Calculated results with some random noise added

## orthorhombic HfO2 (Pca2_1, #29), N_{O}–F_{O} complex
approximate HSE06 results
transition level above valence band (+1/0): 1.94 eV

## bixbyite In2O3 (Ia-3), Al on In's site next to C on O's site
approximate HSE06 results
remark: Al_In–C_O(+6) may not be converged
transition level above valence band (+6/+4): 2.15 eV

## zircon-type HfO4Si, Si_{Hf}–Si_{Hf} complex
approximate HSE06 results
remark: some electrons of Si_Hf–Si_Hf(-4) may be the host's own; Si_Hf–Si_Hf(-4) may not be converged
transition level above valence band (-2/-4): 6.31 eV

## diamond cubic Si (Fd-3m, #227), Sb_{Si}–Bi_{Si} complex
approximate HSE06 results
transition level above valence band (+1/0): 1.11 eV